Machine-learning estimates, not calculations

ML-predicted r2SCAN+rVV10 gives I4/m Hf5Te4(110) on P4/mmm TiAl(101) an interface separation energy of 1.87 J/m2.
ML-predicted r2SCAN+rVV10 predicts that orthorhombic CrB(021) grown on orthorhombic ZrSi(010) has an interface separation energy of 4.9 J/m2.
ML-predicted r2SCAN+rVV10 gives hexagonal close-packed Lu(0001) grown on cubic BeS(110) (remark: this method failed a lab check: work of separation) an interface separation energy of 1.56 J/m2.
ML-predicted r2SCAN+rVV10 predicts that pyrochlore Bi2Ru2O7(111) grown on cubic Ir(111) has an interface separation energy of 2.44 J/m2.